According to ML-r²SCAN+rVV10, Tl2Ba [P6_3/mmc, hexagonal] has an E_coh per atom of 2.8 eV/atom.

At the ML-r2SCAN level, the Ba2Ta2CuGe4O16 (1-10) surface [P-1, triclinic] (from the bulk band edges) shows a CBM depth below vacuum of 4.5 eV.